A fitted model's guesses for known or invented materials (not simulated directly).

ML-DFT-r2SCAN run on tetragonal AlHfGe (space group I4₁md), Al–Ge antisite pair, charge: 0 finished: swap energy ΔE_swap for two nearby atoms = 0.3 eV
ML-r²SCAN+rVV10 with HSE06 band edges run on Pnma NiGe(001)/Pnnm In₄Se₃(010) interface (remark: this method failed a lab check) finished: E_c − E_F at the interface = 0.1 eV